Estimates, from a fitted model

For each compound: ML-estimated bandgap [eV]; ML-estimated bulk modulus [GPa]; ML-estimated fusion temperature [K]; ML-estimated static dielectric constant; ML-estimated modulus of rigidity [GPa]
Cs<sub>0.2</sub>Rb<sub>0.8</sub>I | 5.7 11.5 865 5.4 5.6
In<sub>0.01</sub>B<sub>0.99</sub>As<sub>0.99</sub>P<sub>0.01</sub> | 1.8 141 1916 9.7 121
YPO<sub>3</sub> | 5.7 98 1514 9.3 41.4
Cu6PO5Br | 2.5 84 1166 8.8 23.2
Sr<sub>9</sub>Ge<sub>3</sub>N<sub>2</sub> | 0.57 40.6 1381 22.6 23.9
ReH5N4 | 3.5 20.4 547 5.3 11.6
LuTe0.02P0.98Se4 (I41/amd) | 2.0 38.9 1230 10.2 17.3
K2CdSe0.6Te1.4O6 | 4.0 39.5 1001 9.8 19.0
Ag2Ge2O1.25S3.75 | 2.6 30.2 888 8.8 14.4
Au<sub>0.99</sub>Cu<sub>0.01</sub>CrSe<sub>4</sub> | 0.59 44.2 1093 17.8 24.3
Rb<sub>2</sub>Ti<sub>0.53</sub>Sn<sub>0.47</sub>Br<sub>6</sub> | 1.9 12.4 742 8.4 6.4
tetragonal Ag<sub>2</sub>ZnGeSe<sub>4</sub> (I-4, No. 82) | 1.6 51 1078 10.2 16.8
Ag<sub>0.51</sub>Na<sub>1.49</sub>P<sub>2</sub>PdO<sub>7</sub> | 2.0 49.7 1013 6.5 22.3
HfSe<sub>1.07</sub>S<sub>0.93</sub> | 1.5 37.3 1678 27.7 25.8
CrGd<sub>8</sub>Te<sub>13</sub>I | 0.63 49.9 1595 22.8 25.6
AsPt<sub>3</sub>Se<sub>4</sub>Br | 1.4 35.6 1013 14.0 18.6